Rough figures, taken from calculations and perturbed at random

Crystal & Symmetry & Case & Functional & Result \\
\hline
4H-SiC & - & pair made of substitutional vanadium on the Si site and substitutional F on the C site & approximate HSE06 & binding energy (positive if they attract) (between neutral defects) 2.71 eV \\
Si-I & - & Ge on Si's site next to a vacancy of Si & approximate HSE06 & binding energy of the pair in charge state 0 -0.07 eV \\
bixbyite In2O3 & Ia-3 & complex of a Mg_In substitution and zinc substituting for indium & approximate HSE06 & neutral complex dissociation energy 1.53 eV \\
monoclinic HfO2 & - & Zr on Hf's site next to Zr on Hf's site & approximate HSE06 & pair binding energy at total charge -1 -0.51 eV \\